Machine-learning estimates for possibly hypothetical materials (not simulated directly):

1. Al4AsS2 (Cmcm, #63): ML-r2SCAN+rVV10 formation enthalpy -0.60 eV/atom
2. 1L-HfSe2 contacted by Co(0001): ML-r2SCAN+rVV10 with HSE06 band edges (remark: this method failed a lab check) n-type barrier height 0.20 eV
3. Re(0001) on CaO(001) (rock salt structure): ML-r2SCAN+rVV10 with HSE06 band edges n-type barrier height 2.47 eV
4. K2Al4SnTe4Se4 (C2, #5): ML-r²SCAN G 11.2 GPa
5. SrZn10NiPd5 (P-3m1, #164): ML-r²SCAN formation enthalpy -0.39 eV/atom
6. Zn2NBr (010) (Pmma, #51): ML-r2SCAN+rVV10 ionization potential 5.96 eV
7. junction between KTaO3 and BiAl0.5Y0.5O3 on a (001) SrZrO3 substrate: an ML model of a dielectric-dependent hybrid with spin–orbit coupling (remark: this method failed a lab check) electron barrier from the first layer into the second layer 0.18 eV
8. Ba2Nb11CdAl2Bi2 (P3m1, #156): ML-GGA-PBEsol formation enthalpy -0.10 eV/atom